Machine-learning estimates for materials that may not exist (not first-principles results).

Y9Mg9Zr2Ga4 (space group I4_1/a, no. 88) by ML-r2SCAN+rVV10 => plasma frequency 1.64 eV
CrAu6Ga (space group Pna21) by ML-DFT-r2SCAN => plasma frequency 4.49 eV
Mg5Au6Sn (space group Cmmm, no. 65) by ML-DFT-r2SCAN => plasma frequency 6.46 eV
CaAuMg (space group P6_3/mmc, no. 194) by ML-DFT-r2SCAN => plasma frequency 5.62 eV
CrNi2Pt8 (space group C2/m, no. 12) by ML-DFT-r2SCAN => plasma frequency 3.32 eV
BaPuN2 (space group P6_3/mmc, no. 194) by ML-DFT-r2SCAN => plasma frequency 0.98 eV
SrIr2Zn2B (space group P4/mmm, no. 123) by ML-DFT-r2SCAN => plasma frequency 3.92 eV
Mg6AgBi2 (space group P-3m1, no. 164) by ML-DFT-r2SCAN => plasma frequency 4.32 eV